{"formula": "HgCd₃Ga₄As₄S₄", "sg": "Pm", "xc": "ML-r2SCAN+rVV10", "electron effective mass [m₀]": 0.09}
{"formula": "P63/mmc Cr2AlC(0001) on P-3m1 HfS2(0001)", "xc": "ML-r2SCAN+rVV10", "remark": "this method failed a lab check", "interface separation energy [J/m2]": 2.1}
{"formula": "Cs₃La₂YO₆", "sg": "C2/m", "xc": "ML-DFT (r2SCAN)", "effective mass of holes [m₀]": 2.5}
{"formula": "HfGe₂O₆", "sg": "C2/c", "xc": "ML-DFT (r2SCAN)", "electronic contribution to the dielectric constant": 3.2}
{"formula": "Sc₂AgIn", "sg": "P4/mmm", "xc": "ML-DFT (r2SCAN)", "B_0 [GPa]": 80}
{"formula": "B-terminated Ta₂B (001) (CuAl2 type)–Ni (001) interface", "xc": "ML-r2SCAN+rVV10", "remark": "this method failed a lab check", "work of interfacial separation per unit area [J/m2]": 5.2}
{"formula": "non-crystalline Ta-Pb-Si-O (cation ratio Ta:Pb:Si = 58:28:14)", "xc": "ML-r2SCAN+rVV10", "remark": "a learned potential made the glass", "formation energy E_f [eV per atom]": -2.7}
{"formula": "Pb3CdMn4O14", "sg": "R-3m", "case": "neutral O vacancy, O-rich", "xc": "ML-DFT (r2SCAN)", "formation energy [eV]": 0.5}
{"formula": "Si0.15625Ge0.78125Sn0.0625/Si0.9375Ge0.0625 on Si(001)", "xc": "ML-HSE06 + SOC", "remark": "this method failed a lab check", "conduction band discontinuity ΔE_c (positive if higher in Si₀.₉₃₇₅Ge₀.₀₆₂₅) [eV]": -0.2}
{"formula": "I41/amd HfSiO4(100) on Fd-3m Ge(111), fit 2", "xc": "ML-r2SCAN+rVV10 with HSE06 band edges", "valence band discontinuity ΔE_v (positive if higher in HfSiO₄) [eV]": -4.8}
{"formula": "TiMn₂O₆", "sg": "Pnnm", "xc": "ML-DFT (r2SCAN)", "formation energy from the elements [eV per atom]": -2.4}
{"formula": "YPd₃/Ge (110)", "xc": "ML-r2SCAN with HSE06 band edges", "remark": "this method failed a lab check", "Schottky barrier Φ_n [eV]": 0.6}
{"formula": "CoPt (100) on TiS₂ (0001)", "xc": "ML-r2SCAN+rVV10 with HSE06 band edges", "remark": "this method failed a lab check", "Schottky barrier Φ_n [eV]": 0.2}
{"formula": "InₓAl₁₋ₓAs (x = 0.8125)/InAs heterojunction (substrate: GaSb(110))", "xc": "ML-HSE06 + SOC", "remark": "this method failed a lab check", "conduction band discontinuity ΔE_c (positive if higher in InAs) [eV]": -0.2}
{"formula": "non-crystalline Al₄₁.₄Na₄.₆O₃₃.₅N₂₀.₅", "xc": "ML-DFT (r2SCAN)", "remark": "a learned potential made the glass", "static relative permittivity ε_r": 9}
{"formula": "LiGaO₂ (010) (β-NaFeO2 type)–Mo (110) interface", "xc": "ML-r2SCAN+rVV10 with HSE06 band edges", "Schottky barrier Φ_n [eV]": 1.0}